| Crystal | Space group | Functional | Remark | Predicted bandgap energy [eV] |
|---|---|---|---|---|
| tetragonal Tm₉HfZn₂Si₃Ru₉ | P4̄m2 | ML-r2SCAN | 4f levels left out | 0.00 |
| hexagonal Ge₂Sb₄As₂PdPt | P6₃mc | ML-r²SCAN+rVV10 | - | 0.00 |
| tetragonal Hf₂TiP₂ | P4/mbm | ML-r2SCAN | - | 0.00 |
| monoclinic K₄FeTe₃ | C2/c | ML-r²SCAN+rVV10 | - | 1.11 |